Estimates, from a fitted model

# ML-estimated lattice parameter c [Å]; ML-estimated formation energy [eV/atom]
Rb3Ca3Nb8P5O35 (#155) | 11.72 -2.87
Sr2FeTaS6 (#87) | 8.41 -1.53
NbBS4 (I41/amd) | 6.62 -0.82
Pr4S3I3N (P63mc) | 8.41 -2.05
B2GaIr5Sc2 (#127) | 2.954 -0.84
Bi2HNdO4 (#123) | 8.55 -1.87
Na0.072Li0.108ZrSe2 (P-3m1) | 11.41 -1.53
CsHgSb (#129) | 10.56 -0.40